ML-r2SCAN and r2SCAN+rVV10 gives C13H10N2O (space group P21) a static ε_r of 3.96.
ML-r²SCAN gives orthorhombic HfInCuTe₂Se (space group No. 63) an estimated E_g of 0.16 eV.